Neural-network predictions for known or invented materials

We ran ML-r2SCAN+U on NiGe(BO3)2 (R-3) (at 300 K) and found that its lattice component of thermal diffusivity is 8 mm²/s.

When C8H22I6Ag2Pb (P21/c) is calculated with ML-r2SCAN+rVV10, the hole eff. mass (c direction) is 0.6 m_e.